Estimates from a network trained on simulations for known or invented materials.

ML-r2SCAN+rVV10 run on YNaTeS (R-3m) finished: phonon free energy F_ph(200 K) = 1 meV atom⁻¹
ML-r2SCAN+rVV10 run on amorphous silicon germanium boron phosphorus oxide (Si0.48Ge0.21B0.2P0.11O1.955) (remark: a learned potential made the glass) finished: average bond length = 1.60 angstrom
ML-r2SCAN meta-GGA run on Ba4Ti5Al10Ag10Sn3 (R3m) (remark: probably metallic, and in good metals electrons carry most of the heat) finished: minimum lattice thermal conductivity = 0.67 W m-1 K-1
ML-r2SCAN meta-GGA run on Sr7CaCuSn3 (C2/m) finished: electrical resistivity times electron mean free path (ρ·λ) for transport along the best axis = 68 ×10⁻¹⁶ Ω m²